Rough figures, taken from calculations and perturbed at random.

Approximate r2SCAN+rVV10 with HSE06 band edges predicts the conduction offset (film less substrate) for InGaO₃ (0001) (P6₃/mmc) on InSe (0001) (P6̄m2) to be 0.26 eV.
Modelling Bi₂O₂Te (101) (I4/mmm) on InSe (0001) (P6̄m2) with approximate r2SCAN+rVV10 with HSE06 band edges, one finds that the conduction offset (film less substrate) is -0.19 eV.
The approximate r2SCAN+rVV10 with HSE06 band edges value of the conduction offset (film less substrate) for BiOF (001) (P4/nmm) on Ca₂Si (001) (Pnma) is about -0.39 eV.
In the case of BaSrTi₂O₆ (100) (I4mm) [perovskite (110)] on YFeO₃ (001) (Pnma), the conduction offset (film less substrate) from approximate r2SCAN+rVV10 with HSE06 band edges is -1.63 eV.
For the conduction offset (film less substrate) of PbTi₃O₇ (001) (P2₁/m) on HfS₂ (0001) (P3̄m1), approximate r2SCAN+rVV10 with HSE06 band edges yields 1.58 eV.
For R-3m B(01-12) on Pnna GeAsSe(001), the conduction offset (film less substrate) expected from approximate r2SCAN+rVV10 with HSE06 band edges is about 0.1 eV.
